Estimated by a model fitted to DFT

crystal, functional, remark, work of separation per unit area [J/m2]
Pm-3m TmAu(110)/Cmc2_1 Si2N2O(100) stack, ML-estimated r2SCAN+rVV10, this method failed a lab check: work of separation, 3.15
I-42d AgGaSe2(101)/Fm-3m SrS(100) stack, ML-estimated r2SCAN+rVV10, -, 0.46